# Surrogate-model predictions for materials that may not exist (not first-principles results)

1. tetragonal Co1 Mo1 Nb2 Ta2 Zn18 [P4/mmm]: ML-r2SCAN meta-GGA interband part of Im ε(ω) at a photon energy of 0.5 eV 46
2. tetragonal Be1 Na2 Si1 Te4 [I-42m]: ML-r2SCAN+rVV10 E_form (SOC) -0.52 eV atom⁻¹